Properties predicted by machine learning

## RbAu (110) covered by MgTiO₃ (101̄4)
ML-r2SCAN+rVV10 with HSE06 band edges results
valence band offset Ev(MgTiO₃) − Ev(RbAu): -3.86 eV

## amorphous Se₄₉As₁₉Ge₁₇Sb₁₅
ML-r2SCAN+rVV10 results
remark: a learned potential made the glass
density: 4.76 g/cm^3

## orthorhombic ReMg₃K₉P₄ (space group Pmmn)
ML-DFT (r2SCAN) results
electron-phonon resistivity at 300 K: 64 micro-ohm cm

## Mo (111)/ML antimonene
ML-r2SCAN+rVV10 with HSE06 band edges results
remark: this method failed a lab check
n-type Schottky barrier height: 1.03 eV

## amorphous Sc₂O₃-SiO₂ (molar ratio 57.5:42.5)
ML-DFT (r2SCAN) results
remark: a learned potential made the glass
total dielectric constant (electronic + ionic): 14.2

## YTe in contact with Ge (110)
ML-r2SCAN with HSE06 band edges results
remark: this method failed a lab check
n-type Schottky barrier height: 0.65 eV

## orthorhombic Al₂Ba₃F₁₂ (space group Pnnm), titanium-for-aluminum substitution (Ti_Al)
ML-r2SCAN with HSE06 band edges results
remark: further charges may be stable
charge-state transition level (0/1+) referenced to the VBM: 4.56 eV

## interface of AlAs₀.₆₂₅Sb₀.₃₇₅ with In₀.₃₇₅Al₀.₆₂₅As₀.₇₅Sb₀.₂₅, (001) orientation, at the in-plane lattice constant of In₀.₆₂₅Al₀.₃₇₅As
ML-HSE06 with spin–orbit coupling results
remark: this method failed a lab check
valence band offset Ev(AlAs₀.₆₂₅Sb₀.₃₇₅) − Ev(In₀.₃₇₅Al₀.₆₂₅As₀.₇₅Sb₀.₂₅): -0.05 eV

## tetragonal Au₂Sr₅O₈ (space group I4/mmm)
ML-hybrid DFT (HSE06) results
electronic part of the relative permittivity (εel): 4.02

## monoclinic Be₃Si₂GeN₆ (space group C2), temperature: 300
ML-r2SCAN+rVV10 results
isotopically pure average lattice thermal conductivity at 300 K (r2SCAN, BTE): 102 W/(m·K)

## SeIn (space group Fm-3m), (110) surface
ML-DFT (PBEsol) results
E_vac − EF: 4.31 eV

## monoclinic CdAlKGe₉P₁₄ (space group P2/m)
ML-hybrid DFT (HSE06) results
estimated band gap: 1.31 eV

## rhombohedral FeCu₂SbO₆ (space group R3)
ML-r2SCAN+U and HSE06 results
low-frequency dielectric constant: 14.2

## crystalline Ti₃NbN₄ deposited on amorphous Al₂O₃, with 4.5 interfacial O atoms per nm²
ML-DFT (r2SCAN) results
remark: a learned potential made the glass; this method failed a lab check
eWF: 5.31 eV

## CdScInTe4 (space group I-4)
ML-r2SCAN+rVV10 results
estimated band gap: 1.66 eV

## triclinic C₃₅H₃₃SrO₄W (space group P1)
ML-r2SCAN+rVV10 results
estimated band gap: 1.60 eV

## β-In0.25Ga1.75O3/β-Al0.25In0.5Ga1.25O3 on β-Al0.25Ga1.75O3(001)
an ML model of a dielectric-dependent hybrid with spin–orbit coupling results
remark: this method failed a lab check
valence band offset Ev(β-In₀.₂₅Ga₁.₇₅O₃) − Ev(β-Al₀.₂₅In₀.₅Ga₁.₂₅O₃): -0.19 eV

## orthorhombic AgNi₁₄Au (space group Imm2)
ML-DFT (r2SCAN) results
estimated band gap: 0.00 eV

## monoclinic CoMn₁₁Ce₇K₁₄O₃₆ (space group P2/m)
ML-hybrid DFT (HSE06) results
estimated band gap: 1.48 eV

## tetragonal TiFe₂O₄ (space group I4₁/a)
ML-r2SCAN+U and PBEsol+U results
low-frequency dielectric constant: 21.4

## tetragonal Cs₃HTe₂ (space group I4̄2m)
ML-hybrid DFT (HSE06) results
electronic part of the relative permittivity (εel): 3.65

## orthorhombic TiBaO₃ (space group Imma), neutral oxygen monovacancy (V_O), O-rich conditions
ML-DFT (r2SCAN) results
E_f: 5.00 eV

## amorphous Nb₀.₈Ta₀.₂O₂.₅/ML WS₂ stack
ML-r2SCAN with hybrid band edges results
remark: a learned potential made the glass; this method failed a lab check
conduction band offset Ec(Nb₀.₈Ta₀.₂O₂.₅) − Ec(WS₂): -0.01 eV

## rhombohedral Sn₂In₃Cu₃Pt₂Hf₅ (space group R3m)
ML-r2SCAN+rVV10 results
bulk modulus K: 135 GPa